Formula  Symmetry  Method  Predicted band gap [eV]
Sc-Bi compound Sc3Bi2  P4/m, tetragonal  ML-r²SCAN+rVV10  0.00